Rough figures, taken from calculations and perturbed at random.

We report the approximate HSE06 impurity segregation energy (interface minus bulk AlAs) for In in place of Al or Ga at the interface of AlAs on GaAs(001) (1.56×10¹⁴ per cm²) as about 0.01 eV.
[approximate r2SCAN with HSE06 band edges] The Φ_Bp for a crystalline TaV/a-HfO₂ gate stack, with 4.5 O/nm² at the interface (remark: a learned potential made the glass; doubtful) is 3.83 eV.
We report the approximate r²SCAN change in the band discontinuities (Si₀.₅Ge₀.₅ minus silicon) for Pb_Ge or Pb_Si at the Si₀.₅Ge₀.₅/Si(111) interface (at a coverage of 1.95 × 10¹⁴ atoms cm⁻²) (remark: the alloy is an ordered stand-in) as about 0.01 eV.
When P on Si's site next to interstitial H in ZrSiO4 (I41/amd) is treated with approximate HSE06, the metastable ε(2+/1+) − E_v is 5.42 eV.
With exchange and correlation described by approximate HSE06, the metastable E_c − ε(2+/1+) for the C_Al-V_O associate in α-aluminium oxide (R3̄c) (remark: C_Al–v_O can rearrange into a lower defect) is 5.65 eV.
For the Cu interstitial at the interface between Si₀.₅Ge₀.₅ and the Si(110) substrate (at a coverage of 0.6 × 10¹⁴ atoms cm⁻²) (remark: the alloy is an ordered stand-in), approximate r²SCAN gives the energy of segregation from the silicon interior to the interface as 0.02 eV.
For reference, the approximate r²SCAN energy required to form a vacancy for diffusion of W-site Ti via W vacancies in bcc wolfram (Im3̄m) is 3.6 eV.
Our approximate r²SCAN estimate of the minimum energy found with respect to the nearest pair for charge 0 and defect–defect distance 5.06 Å for Mo on W's site next to O on S's site in 2H-WS2 (P63/mmc) is 0.2 eV.
Next is diffusion of O-site S via O vacancies in tetragonal stannous oxide (P4/nmm, 2+ charge state), where approximate HSE06 puts the maximum E_saddle among steps that move the dopant at 0.4 eV.
For SnS2 on In2Se3-tet (remark: this method failed a lab check: barrier for holes), we find the approximate r2SCAN+rVV10 with HSE06 band edges VBO (In₂Se₃-tet relative to SnS₂) to be about 1.5 eV.
For the energy of segregation from the silicon interior to the interface for a substitutional N impurity (Ge or Si site) at the Ge-on-Si(110) interface (at a coverage of 1.59 × 10¹⁴ atoms cm⁻²) (remark: another sort of site lies lower), the approximate r²SCAN value is -0.2 eV.
If you need the VBO (In₀.₄₃₇₅Ga₀.₅₆₂₅P relative to AlAs) for InGaP (In content 43.75%)/aluminum arsenide grown on GaAs(001), approximate HSE06 + SOC gives about -0.1 eV.
If approximate PBE0 is used for the Na_Mg-Ti_Mg associate in B1 magnesia, the resulting ε(0/1-) − E_v is 5.51 eV.
What does approximate r²SCAN give for the grain boundary segregation free energy of Ge in Cu at 750 K? -0.44 eV.
The entry for O as an interstitial at the interface of Ge on Si(111) (1.95×10¹⁴ per cm²) records the approximate r²SCAN energy of segregation from the silicon interior to the interface as -0.06 eV.
The metastable E_c − ε(2+/1+) that approximate HSE06 assigns to the B_Be-B_Be associate in bromellite (beryllia) is 3.06 eV.
For the Na_Sn-Y_Sn associate in α-stannous oxide, we find the approximate HSE06 association energy (neutral defects, positive means attraction) to be about 0.66 eV.
